Learned estimates of DFT results for materials that may not exist:

Calculations on K₃As (potassium arsenide) [P6₃/mmc, #194] with ML-r2SCAN+rVV10 yield a B/G of 1.93.

With ML-HSE06, we obtain for the N_Sb defect in Ba₂MgBiSb [Cmc2₁, #36] (remark: further charges may be stable) an Ec − ε(0/1+) of 1.02 eV.

Calculations on Sc6InAl [P-6m2] with ML-r2SCAN yield a lowest plasmon excitation energy of 12.9 eV.

With ML-r2SCAN shifted to the HSE06 gap, we obtain for K₂TiO₃ (potassium metatitanate) [C2/m, #12] a refractive index n (λ → ∞) of 1.74.

Calculations on Co₃(AsO₄)₂ (cobalt arsenate) [P2₁/c, #14] with ML-r2SCAN+U yield a ρ_calc of 4.91 g/cm^3.

Calculations on LuGa₂MoO₆ [C2/c, #15] (300 K) with ML-r2SCAN+U yield a median phonon scattering time for heat-carrying modes of 41.4 ps.

With ML-DD-RSH-CAM, we obtain for the Fe_Sn defect in SnMoO₄ [C2/m, #12] (remark: further charges may be stable) an Ec − ε(0/1+) of 1.90 eV.

Calculations on Nb₂Fe₉Ag [P4/mmm, #123] with ML-r2SCAN yield an unscreened free-electron (Drude) plasma energy of 3.31 eV.

With ML-r2SCAN+rVV10, we obtain for Rb₂LiScCl₆ [R-3m, #166] a maximum phonon frequency of 393 cm-1.

Calculations on LiBaScF6 [P-31c] with ML-r2SCAN yield a me* (DOS) of 19.4 m_e.

With ML-r2SCAN, we obtain for Y14Mg14Ge21Ir28Rh [I-4] a hyperbolic bandwidth of 0.000 eV.

With ML-r2SCAN+rVV10, we obtain for the Ni (001)/NaTaO₃ (120) interface a metal–substrate distance of 1.34 Å.